Estimates for ideal, clean interfaces

P4/mmm TiAl(101) on P63/mmc Ti2GaC(0001); ML-predicted r2SCAN+rVV10; work of separation 4.09 J/m²
hexagonal LaSeF(0001)/tetragonal AlInP₂(100) [zincblende (110)]; ML-predicted r2SCAN+rVV10; work of separation 1.02 J/m²
P4mm PbTiO3(100) on Fddd RuGa2(010); ML-predicted r2SCAN+rVV10; work of separation 1.22 J/m²
SnO₂(100) (rutile type)/Li(110) interface; ML-predicted r2SCAN+rVV10 (remark: this method failed a lab check: a work of adhesion's change between two substrates); work of separation 2.99 J/m²
rhombohedral CaPdF₆(011̄2)/layered hexagonal MgMoN₂(0001); ML-predicted r2SCAN+rVV10; work of separation 4.85 J/m²
tetragonal Pd₄Se(001)/body-centered cubic Nb(110); ML-predicted r2SCAN+rVV10; work of separation 4.5 J/m²
MoSi₂(101) (molybdenum disilicide type)/CuPd(110) interface; ML-predicted r2SCAN+rVV10 (remark: this method has passed no lab check, and failed one on pairs that react); work of separation 3.94 J/m²
NbB(010) (CrB type)/La(111) interface; ML-predicted r2SCAN+rVV10 (remark: this method has passed no lab check, and failed one on pairs that react); work of separation 3.09 J/m²
TaN-ended Ta₂N(101̄1) (ε-Fe2N type)/Fe(110) interface; ML-predicted r2SCAN+rVV10 (remark: this method has passed no lab check, and failed one on pairs that react); work of separation 3.34 J/m²
I41/amd Mg2NF(001) on Im-3 IrP3(100); ML-predicted r2SCAN+rVV10; work of separation 1.57 J/m²
monoclinic As₂Se₃(010)/B3 AlSb(110); ML-predicted r2SCAN+rVV10; work of separation 0.47 J/m²
rhombohedral RbTmO₂(0001)/orthorhombic TlF(001); ML-predicted r2SCAN+rVV10; work of separation 0.31 J/m²
γ-Ni(111)/cubic C(100); ML-predicted r2SCAN+rVV10 (remark: this method failed a lab check: work of separation); work of separation 3.97 J/m²
C-ended Ti₃AlC(111) (antiperovskite type)/Ru(0001) interface; ML-predicted r2SCAN+rVV10 (remark: this method has passed no lab check, and failed one on pairs that react); work of separation 5.25 J/m²
R-3m Ba3Nb2O8(01-12) on Pnma LaScO3(001); ML-predicted r2SCAN+rVV10; work of separation 1.34 J/m²
CsCl-type TiRe(111)/tetragonal Zr₂Ni(110); ML-predicted r2SCAN+rVV10; work of separation 4.67 J/m²